ML-r2SCAN meta-GGA gives orthorhombic AsO₅P (Pnma) a spacing of the two lowest CBs of 0.58 eV. ML-r2SCAN+rVV10 gives Pd5RhS12 (C2/m) a maximum plasma frequency of 1.75 eV.